# Surrogate-model predictions for possibly hypothetical materials (not simulated directly)

[ML-DFT (r2SCAN)] monoclinic K2PbNpSe4(131) surface [P2/m, #10]: ionization potential = 4.35 eV
[ML-r2SCAN+U] trigonal manganous oxide(10-10) surface [P31c, #159]: ionization potential = 4.37 eV
[ML-DFT (r2SCAN)] monoclinic tripotassium orthovanadate(011) surface [P2/c, #13]: ionization potential = 4.22 eV
[ML-DFT (r2SCAN)] cubic Tl3VSe4(331) surface [P-43m, #215]: ionization potential = 5.23 eV
[ML-r2SCAN+U] triclinic LiNi(TeO4)F(121) surface [P-1, #2]: ionization potential = 7.26 eV
[ML-DFT (r2SCAN)] monoclinic NaSiB5O10(010) surface [Cc, #9]: ionization potential = 6.97 eV
[ML-DFT (r2SCAN)] trigonal ZnHg2V2O8(0001) surface [P-3, #147]: ionization potential = 7.27 eV
[ML-DFT (r2SCAN)] Dy3Sc3Al2S6O6 [Pm], (001) surface (remark: 4f levels left out): ionization potential = 6.55 eV
[ML-DFT (r2SCAN)] triclinic Cs4NaPu3O12(001) surface [P-1, #2]: ionization potential = 3.54 eV
[ML-DFT (r2SCAN)] tetragonal K2(BF4)F(100) surface [I41/amd, #141]: ionization potential = 7.62 eV
[ML-r2SCAN+rVV10] monoclinic MgY2O4(230) surface [P2/m, #10]: ionization potential = 5.61 eV
[ML-DFT (r2SCAN)] monoclinic GaCr5S8(310) surface [C2/m, #12]: ionization potential = 5.45 eV
[ML-r2SCAN+rVV10] trigonal Ge3Te2S(10-12) surface [P-3m1, #164]: ionization potential = 4.37 eV
[ML-DFT (r2SCAN)] orthorhombic NH4CsF2(010) surface [Pnma, #62]: ionization potential = 6.93 eV
[ML-r2SCAN+rVV10] triclinic Rb9Mg10Sn3Bi2Te16(122) surface [P-1, #2]: ionization potential = 3.88 eV
[ML-r2SCAN+rVV10] rhombohedral TlSbF2(10-14) surface [R-3m, #166]: ionization potential = 4.46 eV